{"formula": "Mg3AlCu3Cl12", "sg": "Pm", "xc": "ML-HSE", "estimated least direct gap with spin-orbit coupling [eV]": 3.88}
{"formula": "Mg2GaPN4", "sg": "I-4", "xc": "ML-GW (G0W0@r2SCAN)", "estimated least direct gap with spin-orbit coupling [eV]": 5.55}
{"formula": "Y2InLaO6", "sg": "R3", "xc": "ML-r²SCAN", "estimated least direct gap with spin-orbit coupling [eV]": 4.22}
{"formula": "LiSbBr6", "sg": "C2/m", "xc": "ML-r2SCAN+rVV10", "estimated least direct gap with spin-orbit coupling [eV]": 0.95}